Estimated by a model fitted to DFT

Q: What does estimated r2SCAN+rVV10 give for the CoGa(110) (Pm-3m)/MoSe2(0001) (P63/mmc) interface (remark: this method failed a lab check: work of separation)?
A: The interfacial work of separation is 0.79 J m⁻².